Approximate values from a learned model for real and hypothetical materials.

- (1 0 0)-oriented monoclinic Co$_{2}$CO$_{3}$Cl$_{2}$ surface (P2$_{1}$/m, No. 11): ML-r2SCAN+U ionization energy 7.18 eV
- (1 0 $\bar{2}$)-oriented tetragonal O$_{6}$Bi$_{4}$ surface (P4$_{2}$/mnm, No. 136): ML-r²SCAN ionization energy 4.98 eV
- (1 1 0)-oriented monoclinic VRhO$_{4}$ surface (C2/m, No. 12): ML-r²SCAN ionization energy 6.07 eV
- (11$\bar{2}$0)-oriented trigonal AlGa$_{2}$N$_{3}$ surface (P3m1, No. 156): ML-r²SCAN ionization energy 5.83 eV
- CdGa6SiAs8 (F-43m), (110) surface: ML-r²SCAN ionization energy 5.12 eV
- ZnBeTe2 (I-42d), (102) surface: ML-r2SCAN+rVV10 ionization energy 5.52 eV
- (1 1 0)-oriented tetragonal SrRb$_{2}$I$_{2}$Cl$_{2}$ surface (I4/mmm, No. 139): ML-r2SCAN+rVV10 ionization energy 6.15 eV
- (0 0 1)-oriented orthorhombic FeAsO$_{3}$ surface (Pnma, No. 62): ML-r2SCAN+U ionization energy 6.02 eV
- (0001)-oriented trigonal Nb$_{4}$Sr$_{5}$O$_{15}$ surface (P$\bar{3}$m1, No. 164): ML-r²SCAN ionization energy 5.46 eV
- GeNb2O7 (Pnna), (111) surface: ML-r²SCAN ionization energy 7.64 eV
- (0 0 1)-oriented monoclinic HfCa$_{3}$O$_{5}$ surface (C2/m, No. 12): ML-r²SCAN ionization energy 4.88 eV
- (01$\bar{1}$8)-oriented rhombohedral ZnRb$_{2}$Cs$_{2}$P$_{2}$ surface (R$\bar{3}$m, No. 166): ML-r2SCAN+rVV10 ionization energy 2.00 eV
- (01$\bar{1}$2)-oriented trigonal Ge$_{2}$Si surface (P$\bar{3}$m1, No. 164): ML-r²SCAN ionization energy 4.87 eV
- (10$\bar{1}$1)-oriented rhombohedral Ca$_{5}$I$_{2}$O$_{12}$ surface (R$\bar{3}$, No. 148): ML-r²SCAN ionization energy 5.21 eV
- Li5TiN3 (Imm2), (310) surface: ML-r²SCAN ionization energy 3.26 eV
- (2 0 $\bar{1}$)-oriented monoclinic Ag$_{4}$Y$_{3}$AlSe$_{8}$O$_{32}$ surface (C2/m, No. 12): ML-r²SCAN ionization energy 6.26 eV
- (01$\bar{1}$2)-oriented rhombohedral HgBaO$_{2}$ surface (R$\bar{3}$m, No. 166): ML-r²SCAN ionization energy 4.59 eV
- (1 1 0)-oriented tetragonal ordered Mg$_{0.5}$Zn$_{0.5}$S surface (I$\bar{4}$2d, No. 122): ML-r²SCAN ionization energy 6.58 eV
- (0 1 0)-oriented triclinic CaCdNiSi$_{3}$O$_{9}$ surface (P$\bar{1}$, No. 2): ML-r²SCAN ionization energy 6.51 eV
- (0 1 0)-oriented triclinic Ni$_{7}$CdBa$_{8}$F$_{32}$ surface (P1, No. 1): ML-r2SCAN+U ionization energy 7.03 eV
- (11$\bar{2}$0)-oriented rhombohedral BeP$_{2}$N$_{4}$ surface (R$\bar{3}$, No. 148): ML-r2SCAN+rVV10 ionization energy 6.21 eV
- (1 0 0)-oriented monoclinic LaKI$_{4}$ surface (P2/c, No. 13): ML-r2SCAN+D4 ionization energy 6.67 eV
- (3 1 0)-oriented orthorhombic WCuAgS$_{4}$ surface (I222, No. 23): ML-r2SCAN+rVV10 ionization energy 5.72 eV
- (1 0 0)-oriented orthorhombic AlZnCsN$_{2}$ surface (Pnma, No. 62): ML-r2SCAN+rVV10 ionization energy 1.58 eV